Surrogate-model predictions

Pbcn Mo2C(101) on R-3m SrSn2As2(0001)
functional: surrogate r2SCAN+rVV10
work per unit area to separate the interface into two free surfaces: 1.83 J/m²

hexagonal Sm(0001) on rhombohedral CaCN₂(01-12)
functional: surrogate r2SCAN+rVV10
remark: this method failed a lab check: work of separation
work per unit area to separate the interface into two free surfaces: 0.93 J/m²

V(110) on LaInO3(001) (orthorhombic perovskite structure)
functional: surrogate r2SCAN+rVV10
remark: this method failed a lab check: a work of adhesion's change between two substrates
reversible work per unit area to separate the interface into two free surfaces: 3.95 J/m²

hexagonal Ru(0001) on D019 Ti₃Al(0001)
functional: surrogate r2SCAN+rVV10
work per unit area to separate the interface into two free surfaces: 5.56 J/m²

Co2Si-type Ni₂Ge(001) on hexagonal Ta₃AlC₂(0001)
functional: surrogate r2SCAN+rVV10
work per unit area to separate the interface into two free surfaces: 4.86 J/m²

Fd-3m LaRu2(110) on Pnma ZrPtGe(100)
functional: surrogate r2SCAN+rVV10
work per unit area to separate the interface into two free surfaces: 4.04 J/m²

L12 NbRh₃(100) on rhombohedral NdAlO₃(01-12)
functional: surrogate r2SCAN+rVV10
remark: this method failed a lab check: work of separation
work per unit area to separate the interface into two free surfaces: 1.98 J/m²

hexagonal Ti(10-10) on tetragonal Ba₂CaWO₆(001)
functional: surrogate r2SCAN+rVV10
remark: this method failed a lab check: work of separation
work per unit area to separate the interface into two free surfaces: 2.61 J/m²

monoclinic MoO₂(10-1) on orthorhombic PbBr₂(001)
functional: surrogate r2SCAN+rVV10
remark: this method failed a lab check: work of separation
work per unit area to separate the interface into two free surfaces: 0.34 J/m²

Au(111) on Ni2Si(101) (Co2Si structure)
functional: surrogate r2SCAN+rVV10
remark: this method has passed no lab check, and failed one on pairs that react
reversible work per unit area to separate the interface into two free surfaces: 2.74 J/m²

R-3m LiPb(10-11) on I4/m Nb5Se4(110)
functional: surrogate r2SCAN+rVV10
work per unit area to separate the interface into two free surfaces: 1.09 J/m²

body-centered tetragonal Pa(101) on hexagonal ZnO(0001)A
functional: surrogate r2SCAN+rVV10
remark: this method failed a lab check: work of separation
work per unit area to separate the interface into two free surfaces: 4.5 J/m²

cubic NiAl(110) on tetragonal CuGaSe₂(101)
functional: surrogate r2SCAN+rVV10
remark: this method failed a lab check: work of separation
work per unit area to separate the interface into two free surfaces: 1.27 J/m²

face-centered cubic Rh(110) on body-centered cubic Na(110)
functional: surrogate r2SCAN+rVV10
work per unit area to separate the interface into two free surfaces: 1.85 J/m²

Pnma NiSi(001) on I41/amd Mo2N(101)
functional: surrogate r2SCAN+rVV10
work per unit area to separate the interface into two free surfaces: 4.48 J/m²

tetragonal Ta₂Si(112) on cubic InAs(111)A
functional: surrogate r2SCAN+rVV10
remark: this method failed a lab check: work of separation
work per unit area to separate the interface into two free surfaces: 2.55 J/m²

cubic TiRu(100) on cubic GaAs(110)
functional: surrogate r2SCAN+rVV10
remark: this method failed a lab check: work of separation
work per unit area to separate the interface into two free surfaces: 2.86 J/m²

A15 W(110) on body-centered cubic Nb(110)
functional: surrogate r2SCAN+rVV10
work per unit area to separate the interface into two free surfaces: 4.97 J/m²

cubic NiAl(110) on cubic YB₆(111)
functional: surrogate r2SCAN+rVV10
work per unit area to separate the interface into two free surfaces: 2.09 J/m²

hexagonal VB₂(10-12) on cubic TmAu(110)
functional: surrogate r2SCAN+rVV10
work per unit area to separate the interface into two free surfaces: 3.19 J/m²

P3m1 CuScS2(11-20) on Fm-3m PbSe(100)
functional: surrogate r2SCAN+rVV10
work per unit area to separate the interface into two free surfaces: 0.91 J/m²

tetragonal KAlF₄(001) on NaCl-type KI(100)
functional: surrogate r2SCAN+rVV10
work per unit area to separate the interface into two free surfaces: 0.21 J/m²

rhombohedral BaSnF₆(10-10) on orthorhombic GeAsSe(001)
functional: surrogate r2SCAN+rVV10
work per unit area to separate the interface into two free surfaces: 0.23 J/m²

tetragonal KGa₃(112) on kesterite-type Cu₂ZnGeTe₄(001)
functional: surrogate r2SCAN+rVV10
work per unit area to separate the interface into two free surfaces: 1.2 J/m²

cubic FeCo(110) on α-Ga(111)
functional: surrogate r2SCAN+rVV10
work per unit area to separate the interface into two free surfaces: 3.46 J/m²

hexagonal MoN(10-10) on cubic CsPbBr₃(110)
functional: surrogate r2SCAN+rVV10
remark: this method failed a lab check: work of separation
work per unit area to separate the interface into two free surfaces: 1.01 J/m²

P6/mmm LaGa2(0001) on P63/mmc WSe2(0001)
functional: surrogate r2SCAN+rVV10
remark: this method failed a lab check: work of separation
work per unit area to separate the interface into two free surfaces: 1.25 J/m²

cubic Na₂S(110) on cubic CdTe(100)
functional: surrogate r2SCAN+rVV10
work per unit area to separate the interface into two free surfaces: 0.57 J/m²

cubic SrF₂(111) on cubic Cs₂GeF₆(111)
functional: surrogate r2SCAN+rVV10
work per unit area to separate the interface into two free surfaces: 0.21 J/m²

P63/mmc BaAgP(0001) on Fm-3m BaS(100)
functional: surrogate r2SCAN+rVV10
work per unit area to separate the interface into two free surfaces: 0.43 J/m²

cubic Ir(110) on tetragonal SnO(001)
functional: surrogate r2SCAN+rVV10
remark: this method failed a lab check: work of separation
work per unit area to separate the interface into two free surfaces: 2.31 J/m²

orthorhombic FeSe₂(101) on cubic CsCl(110)
functional: surrogate r2SCAN+rVV10
work per unit area to separate the interface into two free surfaces: 0.28 J/m²